MgIrAgAl (F-43m, no. 216) / ML-DFT (r2SCAN) / electronic DOS at the Fermi energy 0.32 per eV per atom